| formula | space group | case | theory | remark | result |
|---|---|---|---|---|---|
| Cr2NiPd2 | I4/mmm | (116) surface | ML-r2SCAN | - | adsorption energy of H by r2SCAN -0.69 eV |
| a-Ti18.4Nb9.8Si3.5O68.3 | - | - | ML-r2SCAN with HSE06's shift | a learned potential made the glass; this method failed a lab check | estimated Tauc gap 4.12 eV |